Estimated by a model fitted to DFT

ML-r2SCAN+rVV10 predicts that CsCl-type SmRh(110) covered by orthorhombic Pd7Se4(100) has a work of separation per unit area of 2.71 J/m².
ML-r2SCAN+rVV10 predicts that rhombohedral MnTiO3(01-12) covered by cubic SrTiO3(110) has a work of separation per unit area of 1.41 J/m².